Surrogate-model predictions

Calculations on hexagonal WC(11-20) on top of tetragonal TiAl3(001) with ML-predicted r2SCAN+rVV10 yield an ideal work of separation of 4.4 J m⁻².
Calculations on cubic TaN(100) on top of rhombohedral RbNdSe2(0001) with ML-predicted r2SCAN+rVV10 (remark: this method failed a lab check: work of separation) yield an ideal work of separation of 0.3 J m⁻².
With ML-predicted r2SCAN+rVV10, we obtain for orthorhombic SrHfO3(001) on top of trigonal Si3N4(10-10) an ideal work of separation of 3.7 J m⁻².
With ML-predicted r2SCAN+rVV10, we obtain for trigonal Sb2Te(0001) on top of cubic ScAl3(111) an ideal work of separation of 0.9 J m⁻².
With ML-predicted r2SCAN+rVV10, we obtain for Fm-3m Au(111) on P6/mmm CoSn(10-10) an ideal work of separation of 2.6 J m⁻².
With ML-predicted r2SCAN+rVV10, we obtain for Pnma Ni2Si(101) on R-3m TlSbTe2(0001) (remark: this method failed a lab check: work of separation) an ideal work of separation of 0.9 J m⁻².
Calculations on Pm-3m ZrIr3(111) on Pm-3m ScAl3(111) with ML-predicted r2SCAN+rVV10 yield an ideal work of separation of 4.9 J m⁻².
Calculations on hexagonal YB2(10-10) on top of orthorhombic YSi(001) with ML-predicted r2SCAN+rVV10 yield an ideal work of separation of 3.3 J m⁻².
With ML-predicted r2SCAN+rVV10, we obtain for Fm-3m Pb(100) on Pnnm Ti2Se(100) an ideal work of separation of 1.9 J m⁻².
With ML-predicted r2SCAN+rVV10, we obtain for cubic Ir(111) on top of orthorhombic Ag2GeO3(001) (remark: this method failed a lab check: work of separation) an ideal work of separation of 2.3 J m⁻².
With ML-predicted r2SCAN+rVV10, we obtain for Mg(0001) on Pd2Si(10−11) (Fe2P structure) (remark: this method has passed no lab check, and failed one on pairs that react) an ideal work of separation of 2.4 J m⁻².
With ML-predicted r2SCAN+rVV10, we obtain for cubic LaRh2(111) on top of rosiaite-type PbSb2O6(11-20) (remark: this method failed a lab check: work of separation) an ideal work of separation of 2.7 J m⁻².
Calculations on orthorhombic ScGe(010) on top of monoclinic Pd7Se2(001) with ML-predicted r2SCAN+rVV10 yield an ideal work of separation of 3.1 J m⁻².
With ML-predicted r2SCAN+rVV10, we obtain for α-Al(100) on top of tetragonal FePt(001) an ideal work of separation of 5.6 J m⁻².
Calculations on hexagonal Be(10-10) on top of rhombohedral CaCN2(01-12) with ML-predicted r2SCAN+rVV10 (remark: this method failed a lab check: work of separation) yield an ideal work of separation of 1.2 J m⁻².
Calculations on trigonal La2O2S(01-11) on top of orthorhombic ZnSiN2(100) with ML-predicted r2SCAN+rVV10 yield an ideal work of separation of 1.6 J m⁻².